{"formula": "Fr2Cd2Se3", "sg": "R3, No. 146", "xc": "ML-r2SCAN", "spacing of the two lowest CBs [eV]": 1.53}